These calculated values have been blurred a little, so none is exact

approximate HSE06 gives an O_P substitution paired with a V_P vacancy in zinc-blende InP (remark: the host may rearrange around O_P–v_P(+2)) a binding energy at E_F = mid-gap of 0.2 eV.